Surrogate-model predictions for known or invented materials (not first-principles results).

Formula & Method & Remark & Result \\
\hline
In0.625Ga0.375P0.875Sb0.125/Ge0.4375Si0.5625 grown on InP(001) & ML-HSE06 + spin-orbit coupling & this method failed a lab check & E_v(In0.625Ga0.375P0.875Sb0.125) - E_v(Si0.5625Ge0.4375) -0.4 eV \\
In0.5Al0.0625Ga0.4375As/Hg0.625Cd0.375S0.875Se0.125 grown on In0.875Al0.125As(001) & ML-HSE06 + spin-orbit coupling & this method failed a lab check & E_v(In0.5Al0.0625Ga0.4375As) - E_v(Hg0.625Cd0.375S0.875Se0.125) 0.7 eV \\
Ge0.53125Si0.46875/GaAs grown on GaAs(001) & ML-HSE06 + spin-orbit coupling & this method failed a lab check & E_v(Si0.46875Ge0.53125) - E_v(GaAs) 0.2 eV \\
In0.75Al0.25As/In0.75Al0.25As0.75Sb0.25 on InP(001) & ML-HSE06 + spin-orbit coupling & this method failed a lab check & E_v(In0.75Al0.25As) - E_v(In0.75Al0.25As0.75Sb0.25) -0.4 eV \\
AlAs0.6875P0.3125/In0.1875Al0.8125P on GaP0.875Sb0.125(110) & ML-HSE06 + spin-orbit coupling & this method failed a lab check & E_v(AlAs0.6875P0.3125) - E_v(In0.1875Al0.8125P) 0.3 eV \\
In0.625Ga0.375As0.75Sb0.25/InP grown on InP0.9375Sb0.0625(001) & ML-HSE06 + spin-orbit coupling & this method failed a lab check & E_v(In0.625Ga0.375As0.75Sb0.25) - E_v(InP) 0.7 eV \\
In0.1875Al0.3125Ga0.5As/Hg0.25Zn0.4375Cd0.3125S grown on GaAs(001) & ML-HSE06 + spin-orbit coupling & this method failed a lab check & E_v(In0.1875Al0.3125Ga0.5As) - E_v(Hg0.25Zn0.4375Cd0.3125S) 1.1 eV \\
In0.25Ga0.75As0.4375P0.5625/AlP0.6875As0.3125 grown on InP(001) & ML-HSE06 + spin-orbit coupling & this method failed a lab check & E_v(In0.25Ga0.75As0.4375P0.5625) - E_v(AlAs0.3125P0.6875) 0.5 eV \\
Al0.1875In0.8125As/GaSb grown on InAs(001) & ML-HSE06 + spin-orbit coupling & this method failed a lab check & E_v(In0.8125Al0.1875As) - E_v(GaSb) -0.7 eV \\
GaAs/AlP0.4375As0.5625 grown on AlAs0.875Sb0.125(001) & ML-HSE06 + spin-orbit coupling & this method failed a lab check & E_v(GaAs) - E_v(AlAs0.5625P0.4375) 0.7 eV \\
InAs/GaSb0.4375As0.5625 grown on InAs(001) & ML-HSE06 + spin-orbit coupling & this method failed a lab check & E_v(InAs) - E_v(GaAs0.5625Sb0.4375) -0.4 eV \\
Al0.125Ga0.875As0.8125P0.1875/In0.125Al0.625Ga0.25P on In0.375Ga0.625P(001) & ML-HSE06 + spin-orbit coupling & this method failed a lab check & E_v(Al0.125Ga0.875As0.8125P0.1875) - E_v(In0.125Al0.625Ga0.25P) 0.6 eV \\
Al0.75Ga0.25As0.6875Sb0.3125/GaAs grown on GaAs(110) & ML-HSE06 + spin-orbit coupling & this method failed a lab check & E_v(Al0.75Ga0.25As0.6875Sb0.3125) - E_v(GaAs) 0.2 eV \\
GaAs0.25Sb0.75/CdS0.625Te0.375 on In0.25Al0.75As(001) & ML-HSE06 + spin-orbit coupling & this method failed a lab check & E_v(GaAs0.25Sb0.75) - E_v(CdS0.625Te0.375) 1.1 eV \\
Ga0.0625In0.9375As/In0.25Ga0.75As0.4375Sb0.5625 grown on ZnS0.3125Te0.6875(001) & ML-HSE06 + spin-orbit coupling & this method failed a lab check & E_v(In0.9375Ga0.0625As) - E_v(In0.25Ga0.75As0.4375Sb0.5625) -0.4 eV \\
Ga0.9375In0.0625As/Al0.375Ga0.625As0.125P0.875 grown on Al0.9375Ga0.0625As(001) & ML-HSE06 + spin-orbit coupling & this method failed a lab check & E_v(In0.0625Ga0.9375As) - E_v(Al0.375Ga0.625As0.125P0.875) 0.5 eV \\
InP/AlP0.4375As0.5625 grown on Al0.125Ga0.875Sb(001) & ML-HSE06 + spin-orbit coupling & this method failed a lab check & E_v(InP) - E_v(AlAs0.5625P0.4375) 0.0 eV \\
InP0.625As0.375/AlSb grown on InAs0.5P0.5(001) & ML-HSE06 + spin-orbit coupling & this method failed a lab check & E_v(InAs0.375P0.625) - E_v(AlSb) -0.6 eV \\
Ga0.4375In0.5625As/In0.0625Ga0.9375As0.3125Sb0.6875 grown on InAs(001) & ML-HSE06 + spin-orbit coupling & this method failed a lab check & E_v(In0.5625Ga0.4375As) - E_v(In0.0625Ga0.9375As0.3125Sb0.6875) -0.4 eV \\
In0.125Al0.3125Ga0.5625N/In0.1875Al0.5625Ga0.25N grown on In0.1Ga0.9N(0001) & ML-HSE06 + spin-orbit coupling & this method failed a lab check & E_v(In0.125Al0.3125Ga0.5625N) - E_v(In0.1875Al0.5625Ga0.25N) 0.1 eV \\
Zn0.75Mg0.25O/GaN grown on Cd0.25Zn0.75O(0001) & ML-HSE06 + spin-orbit coupling & this method failed a lab check & E_v(Mg0.25Zn0.75O) - E_v(GaN) -0.2 eV \\
MgS0.9375Se0.0625/In0.625Al0.375As on GaAs0.75Sb0.25(001) & ML-HSE06 + spin-orbit coupling & this method failed a lab check & E_v(MgS0.9375Se0.0625) - E_v(In0.625Al0.375As) -2.3 eV \\
Ge0.8125Si0.1875/Si0.9375Ge0.03125Sn0.03125 grown on Si0.9375Sn0.0625(001) & ML-HSE06 + spin-orbit coupling & this method failed a lab check & E_v(Si0.1875Ge0.8125) - E_v(Si0.9375Ge0.03125Sn0.03125) 0.6 eV \\
GaAs0.6875P0.3125/AlAs on Si0.5Ge0.5(001) & ML-HSE06 + spin-orbit coupling & this method failed a lab check & E_v(GaAs0.6875P0.3125) - E_v(AlAs) 0.4 eV \\